Machine-learning estimates, not calculations

We ran ML-predicted r²SCAN+rVV10 on In(101) on Si-ended RuSi(111) (caesium chloride structure) (remark: this method has passed no lab check, and failed one on pairs that react) and found that its work of interfacial separation per unit area is 1.6 J/m².
When CuGaS2(110) deposited on Bi2Sn2O7(110) is calculated with ML-predicted r²SCAN+rVV10, the interface separation energy is 0.73 J/m².
When NbIr3(100) deposited on ErMg(110) is calculated with ML-predicted r²SCAN+rVV10, the interface separation energy is 4.55 J/m².
We ran ML-predicted r²SCAN+rVV10 on Nb3B2(110) deposited on Se(10-10) (remark: this method failed a lab check: work of separation) and found that its interface separation energy is 3.9 J/m².
We ran ML-predicted r²SCAN+rVV10 on P21/m TaS3(10-2) on Pm-3m TmIn3(100) and found that its interface separation energy is 1.52 J/m².
When NdSb(100) deposited on V3Sb(100) is calculated with ML-predicted r²SCAN+rVV10, the interface separation energy is 1.85 J/m².
We ran ML-predicted r²SCAN+rVV10 on RuAl(110) on a Ta-terminated TaB2(0001) substrate (remark: this method has passed no lab check, and failed one on pairs that react) and found that its work of interfacial separation per unit area is 5.27 J/m².
When Ag(001) on a ZrN(110) substrate is calculated with ML-predicted r²SCAN+rVV10 (remark: this method has passed no lab check, and failed one on pairs that react), the work of interfacial separation per unit area is 2.11 J/m².
We ran ML-predicted r²SCAN+rVV10 on Ba(110) on a Mo2C(110) substrate (remark: this method has passed no lab check, and failed one on pairs that react) and found that its work of interfacial separation per unit area is 2.1 J/m².
When Cmcm BaZnOS(010) on I4/mmm SnF4(001) is calculated with ML-predicted r²SCAN+rVV10, the interface separation energy is 0.48 J/m².
We ran ML-predicted r²SCAN+rVV10 on YPt3(100) deposited on Te2SO7(010) (remark: this method failed a lab check: work of separation) and found that its interface separation energy is 0.77 J/m².
We ran ML-predicted r²SCAN+rVV10 on AgBr(100) deposited on Li2PdO2(001) and found that its interface separation energy is 0.38 J/m².
When Zr3GeO8(101) deposited on Ar(100) is calculated with ML-predicted r²SCAN+rVV10, the interface separation energy is 0.17 J/m².
We ran ML-predicted r²SCAN+rVV10 on C2/m NbSb2(001) on I41/a BaMoO4(101) (remark: this method failed a lab check: work of separation) and found that its interface separation energy is 1.23 J/m².
We ran ML-predicted r²SCAN+rVV10 on P-6m2 MoC(10-10) on Fd-3m Si(100) (remark: this method failed a lab check: work of separation) and found that its interface separation energy is 3.13 J/m².
When TiSi2(111) (Fddd) deposited on Nb(111) is calculated with ML-predicted r²SCAN+rVV10, the interface separation energy is 4.22 J/m².
When I4/mmm VNi3(001) on P-6m2 TaN(11-20) is calculated with ML-predicted r²SCAN+rVV10, the interface separation energy is 4.41 J/m².
We ran ML-predicted r²SCAN+rVV10 on C2/m Ni3Sn4(001) on Cmcm HfSi2(021) and found that its interface separation energy is 2.03 J/m².
When Ca(100) deposited on Ni3C(11-23) is calculated with ML-predicted r²SCAN+rVV10, the interface separation energy is 2.83 J/m².
We ran ML-predicted r²SCAN+rVV10 on TaNi2(001) deposited on BaMg2Bi2(0001) (remark: this method failed a lab check: work of separation) and found that its interface separation energy is 2.03 J/m².
When NbAs(001) deposited on TiB2(10-12) is calculated with ML-predicted r²SCAN+rVV10, the interface separation energy is 4.19 J/m².
We ran ML-predicted r²SCAN+rVV10 on AgMg(110) on a polar orthorhombic hafnia-type HfO2(210) substrate (remark: this method failed a lab check: a work of adhesion's change between two substrates) and found that its work of interfacial separation per unit area is 1.32 J/m².
When Pm-3m TbHg(110) on I4/mmm K2HgO2(001) is calculated with ML-predicted r²SCAN+rVV10 (remark: this method failed a lab check: work of separation), the interface separation energy is 1.56 J/m².
We ran ML-predicted r²SCAN+rVV10 on SrHfO3(010) deposited on CdGeAs2(100) and found that its interface separation energy is 1.2 J/m².
We ran ML-predicted r²SCAN+rVV10 on Ta3S2(010) deposited on WSi2(001) and found that its interface separation energy is 0.86 J/m².
When TmAu(111) deposited on HfRu(100) is calculated with ML-predicted r²SCAN+rVV10, the interface separation energy is 3.48 J/m².
When NbP(001) deposited on MgF2(101) is calculated with ML-predicted r²SCAN+rVV10 (remark: this method failed a lab check: work of separation), the interface separation energy is 1 J/m².
We ran ML-predicted r²SCAN+rVV10 on Au(100) deposited on Ti3O(10-10) and found that its interface separation energy is 3.69 J/m².
We ran ML-predicted r²SCAN+rVV10 on ZrRu(110) deposited on TmIn3(110) and found that its interface separation energy is 3.08 J/m².
When In(110) deposited on Pt3Si(11-1) is calculated with ML-predicted r²SCAN+rVV10, the interface separation energy is 2.46 J/m².
When FeNi3(100) deposited on Ba2MgWO6(100) is calculated with ML-predicted r²SCAN+rVV10 (remark: this method failed a lab check: work of separation), the interface separation energy is 2 J/m².
We ran ML-predicted r²SCAN+rVV10 on Fm-3m CeO2(111) on C2/c PrNbO4(22-1) and found that its interface separation energy is 1.62 J/m².